Output of a DFT surrogate for materials that may not exist (not first-principles results).

When Cr3O4 [Fd-3m] is calculated with ML-PBEsol+U (remark: without LO-TO splitting), the highest-frequency Γ mode without LO–TO splitting is 660 cm-1. When a film of cubic BaTe (100) on hexagonal GaN (0001)A is calculated with ML-r²SCAN+rVV10 with HSE06 band edges, the valence-band edge of BaTe above that of GaN is 1.21 eV. When Sr2Cu3PdSb4 [P-4m2, #115] is calculated with ML-r²SCAN, the formation energy per atom is -0.56 eV atom⁻¹. We ran ML-HSE on Ag7O8 [Pm-3, #200] and found that its estimated bandgap is 0.00 eV. When amorphous tin scandium oxide (Sn0.63Sc0.37O1.815) is calculated with ML-r²SCAN+rVV10 (remark: a learned potential made the glass), the E-modulus is 132 GPa. We ran ML-r²SCAN+rVV10 on ZnMnIn4S8 [Cm, #8] and found that its m_e* is 0.223 mₑ. We ran ML-HSE on amorphous silicon tantalum aluminum oxide (Si0.5Ta0.41Al0.09O2.16) (remark: a learned potential made the glass) and found that its estimated E_gap (incl. tail states) is 4.99 eV. We ran an ML model of a learned potential on amorphous Te-Ge-Sb-Si (32 at.% Ge, 25 at.% Sb and 9 at.% Si, balance Te) and found that its ρ_mass is 5.30 g/cc. When Hf3Pd12Cu [P4/mmm, #123] is calculated with ML-r²SCAN, the formation energy per atom is -0.70 eV atom⁻¹. We ran ML-HSE on H vacancy in Sn2(C2O4)Cl2·2H2O [C2/m] (remark: further charges may be stable) and found that its (0/−) defect level above the top of the valence band is 1.32 eV. We ran ML-DD-RSH-CAM on F on the O site in indium nitrate [Cc, #9] (remark: further charges may be stable) and found that its (0/−) defect level above the top of the valence band is 5.08 eV. We ran ML-r²SCAN+rVV10 with HSE06 band edges on a film of orthorhombic Si2N2O (100) on kesterite Cu2ZnGeTe4 (001) and found that its valence-band edge of Si2N2O above that of Cu2ZnGeTe4 is -2.75 eV. We ran ML-r²SCAN+rVV10 on the (1 0 1) Zn3SeS2 surface [P4_2/mnm, #136] and found that its valence band maximum below the vacuum level is 6.25 eV. When a S-on-Zn antisite in ordered Mg0.25Zn0.75S [P-43m, #215] is calculated with ML-HSE (remark: further charges may be stable), the (0/−) defect level above the top of the valence band is 2.05 eV. When Ho3GaC3 [P6_3/m, #176] is calculated with ML-r²SCAN+D4, the shear modulus is 69 GPa. We ran ML-r²SCAN on Sc2TiO5 [P2_1/c, #14] and found that its static ε_r is 21.0. When a hexagonal Re (10-10)/orthorhombic SrCaGe (100) stack is calculated with ML-r²SCAN+rVV10 with HSE06 band edges (remark: this method failed a lab check), the Schottky barrier to the conduction band is 0.20 eV. When CsTlAg2I4 [I222, #23] is calculated with ML-r²SCAN+rVV10, the hole effective mass is 0.85 mₑ. We ran ML-r²SCAN+rVV10 on BaZr7Ge7Se8S21 [Pmn2_1, #31] (remark: without LO-TO splitting) and found that its highest-frequency Γ mode without LO–TO splitting is 437 cm-1. We ran ML-DFT-LDA on the (0 0 1) ordered SrSb0.5As1.5 surface [Immm, #71] and found that its work function Φ is 3.82 eV. When the (11-22) Sc3Ta2N3 surface [P6_3/mcm, #193] is calculated with ML-r²SCAN, the surface energy σ is 2.07 J m-2. We ran ML-r²SCAN on ScInSe2 [P2_1/c, #14] and found that its m_e* is 0.63 mₑ. We ran ML-GW (G0W0@r²SCAN) on PdPtSe2O8 [P4_3, #78] and found that its estimated bandgap is 2.84 eV. When a film of zinc-blende ZnTe (110) on cubic BaTe (100) is calculated with ML-r²SCAN+rVV10 with HSE06 band edges, the valence-band edge of ZnTe above that of BaTe is 0.21 eV.